Neither calculated nor measured, every value below is a machine-learned model's estimate of what the named method would find. Some random noise has been added.

We consider interstitial Na with substitutional Ca on the Si site as its nearest neighbour in silicon, for which the ML-predicted HSE06 association energy (energy released on pairing, with all species neutral) is about 1.95 eV.
The interstitial trapping energy that ML-predicted HSE06 assigns to silicon containing an interstitial H atom attached to a vacancy whose nearest neighbours include one Mg (remark: all defects neutral) is 2.3 eV.
Within the ML-predicted HSE06 approximation, the stepwise interstitial binding energy for a dopant-vacancy complex of composition Ga2V in silicon after capturing the B interstitial (remark: all defects neutral) takes the value 5.3 eV.
This section concerns a pair of adjacent defects in silicon comprising Na at an interstitial site and the Sc interstitial (remark: all defects neutral), whose defect-defect binding energy in ML-predicted HSE06 is about 0.8 eV.
If you need the pair stabilization energy (energy saved by combining two neutral defects into a neutral complex) for a substitutional Ga atom and substitutional Sr on the Si site side by side in Si (Fd-3m), ML-predicted HSE06 gives 1.0 eV.
The binding energy (cost of moving the two defects far apart, all species neutral) that ML-predicted HSE06 assigns to a single H atom replacing Ge as a nearest neighbour of the O-on-Si substitution in SiGe, ordered as zinc blende (the real alloy is random) is 2.3 eV.
The incremental binding energy (separate cluster and interstitial minus the combined complex, all neutral) obtained with ML-predicted HSE06 for interstitial N bound to a vacancy whose nearest neighbours include two Bi in Si is 2.8 eV.
For an extra Au atom between lattice sites adjacent to substitutional Ba in silicon, the ML-predicted HSE06 defect binding energy (pair and separate parts all uncharged, positive means bound) is 2.4 eV.
The ML-predicted HSE06 functional places the defect-pair binding energy (all species neutral, positive for attraction) for a complex of the Ba_Si substitutional defect and an interstitial Na atom at nearest-neighbour separation in SiGe at 2.1 eV.
ML-predicted HSE06 predicts the binding energy (energy released when two neutral defects form a neutral pair) for a single Mo atom replacing Ge immediately neighbouring an extra Ta atom between lattice sites in Ge (Fd-3m) to be 2.7 eV.
